Ac3Mg4Pb8Br6F27 (C2/m); ML-r2SCAN shifted to the HSE06 gap; direct-transition absorption onset at α = 10 × 10⁴ cm⁻¹: 5.2 eV
SrAgCuS2 (Cmme); ML-r2SCAN shifted to the HSE06 gap; direct-transition absorption onset at α = 10 × 10⁴ cm⁻¹: 3.3 eV
triclinic CsNaPuI6 (P-1); ML-r2SCAN+U+rVV10 shifted to the HSE06 gap; direct-transition absorption onset at α = 10 × 10⁴ cm⁻¹: 1.8 eV
monoclinic Al9Co9H28O4 (Pm); ML-r2SCAN+rVV10 shifted to the HSE06 gap; direct-transition absorption onset at α = 10 × 10⁴ cm⁻¹: 2.1 eV